Estimates for ideal, clean interfaces

Formula, Functional, Remark, Work of separation [J/m²]
Pb(111) on TiN(001) (rock salt structure), estimated r²SCAN+rVV10, "this method has passed no lab check, and failed one on pairs that react", 0.89
I-4 Zr3Te(110) on Pm-3n Mo3Ga(110), estimated r²SCAN+rVV10, -, 4.73
Ir (111)/CdF₂ (110) (fluorite structure), estimated r²SCAN+rVV10, this method failed a lab check: a work of adhesion's change between two substrates, 1.08
orthorhombic CaTi₂O₄ (001) on bcc Li (110), estimated r²SCAN+rVV10, -, 1.25